# Output of a DFT surrogate for real and hypothetical materials (not first-principles results)

NaCuPO4 [P212121] by ML-r²SCAN → electronic permittivity 3.14
HgNi2Si2O7 [P-1] by ML-HSE06 → electronic permittivity 3.37
MgTa3O7 [Pnma] by ML-r2SCAN+U and HSE06 → electronic permittivity 5.96
SiTeSe [P2_1/c] by ML-HSE06 → electronic permittivity 5.95
Sr2SnTcO6 [I4/m] by ML-HSE06 → electronic permittivity 4.58
BaLa2ZnSe5 [P2_1/c] by ML-r2SCAN and r2SCAN+rVV10 → electronic permittivity 7.04
calcium metavanadate [Pbcn] by ML-r²SCAN → electronic permittivity by r2SCAN 5.21
Cs3Ni2F7 [I4/mmm] by ML-HSE06 → electronic permittivity 2.42